Surrogate-model predictions

bulk hexagonal BN, nearest-neighbour pair of one Na atom in place of a host B atom and the V_N defect by ML-HSE06 -> reaction energy gain for Na_B(-1) + v_N(+1) → Na_B–v_N(0) 5.26 eV
wurtzite GaN [P63mc], interstitial Be next to interstitial Ga by ML-HSE06 (remark: shallow levels aren't counted) -> energy of the +3/+2 transition above the valence band top 2.51 eV
wurtzite AlN [P63mc], Mn in place of one Al atom paired with Zn on the Al site by estimated HSE06 (remark: shallow levels aren't counted) -> ε(-1/-2) − E_V 3.01 eV
bixbyite In2O3, V_In-V_In pair by ML-HSE06 (remark: shallow levels aren't counted) -> transition level above valence band (+2/+1) 0.59 eV
C [Fd-3m], Sb_C + V_C complex in charge state -2, diamond-cubic by estimated HSE06 -> migration barrier 9.31 eV
α-quartz SiO2, pair made of a Be interstitial defect and a vanadium interstitial defect by surrogate DFT-HSE06 (remark: shallow levels aren't counted) -> acceptor ionization energy (0/1−) 6.81 eV
sapphire (Al2O3), Co at an interstitial site paired with a single Cl interstitial at nearest-neighbour distance by ML-estimated HSE06 (remark: shallow levels aren't counted) -> transition level above valence band (0/-1) 7.09 eV
monoclinic ZrO2 [P21/c], N_O-Li_i complex by ML-predicted HSE06 -> binding energy of the +5 complex -0.31 eV
SiC [F-43m], Zr migration by the vacancy mechanism, 3C, on Si's site, paired with a vacancy of Si, charge 0 by estimated r2SCAN -> migration barrier 5.29 eV
monoclinic HfO2, one Mo atom in place of a host Hf atom with one Ta atom in place of a host Hf atom as its nearest neighbour by ML-estimated HSE06 (remark: shallow levels aren't counted) -> thermodynamic +2/+1 level above the valence band 3.03 eV
periclase (MgO), C_O-K_Mg pair by surrogate HSE06 -> energy gain upon C_O(0) + K_Mg(-1) → C_O–K_Mg(-1) 0.63 eV
bixbyite Sc2O3, nearest-neighbor pair of Hf substituting for Sc and Ag at a Sc site by ML-estimated HSE06 (remark: shallow levels aren't counted) -> +2/+1 charge-state transition energy above the VBM 0.32 eV
HfZrO4 [Pc], B on Zr's site next to Se on O's site, an ordered alloy by ML-predicted HSE06 -> binding energy for B_Zr(-1) + Se_O(+2) → B_Zr–Se_O(+1) 2.75 eV
β-Ga2O3, substitutional In on the Ga sublattice paired with a Cu interstitial by surrogate HSE06 (remark: shallow levels aren't counted) -> +1/-1 level, VBM-referenced 4.05 eV
wurtzite BeO [P63mc], Ba on Be's site next to Re on Be's site by ML-HSE06 -> binding energy evaluated at mid-gap 0.32 eV
InGaZnO4 [P2/m], Sn on In's site next to Sn on Zn's site, an ordered alloy by ML-HSE06 -> pair binding energy (Sn_In(+1) + Sn_Zn(+1) + e⁻ → Sn_In–Sn_Zn(+1)) -0.31 eV
orthorhombic Si2N2O, single Ta atom replacing Si paired with the Hf_Si substitutional defect at nearest-neighbour distance by ML-estimated HSE06 -> binding energy associated with Hf_Si(0) + Ta_Si(+1) → Hf_Si–Ta_Si(+1) 0.3 eV
rutile GeO2 [P42/mnm], single Cu interstitial paired with one Sb atom in place of a host Ge atom at nearest-neighbour distance by ML-HSE06 -> binding energy at E_F = the conduction band's bottom 0.32 eV
Si, vanadium interstitial adjacent to the Mn interstitial by ML-estimated HSE06 -> binding energy (positive if they attract) (Mn_i(+1) + vanadium_i(+1) → Mn_i–vanadium_i(+2)) 0.64 eV
CuAu-I ordered InGaAs2 [P-4m2], Mo atom occupying a Ga site paired with a Sn atom occupying an In site, an ordered alloy by ML-predicted HSE06 -> pair binding energy (Mo_Ga(0) + Sn_In(+1) → Mo_Ga–Sn_In(+1)) -0.01 eV
bixbyite Y2O3, As_Y-K_i pair by ML-HSE06 -> energy lowering upon pairing, As_Y(+2) + K_i(+1) → As_Y–K_i(+3) 0.13 eV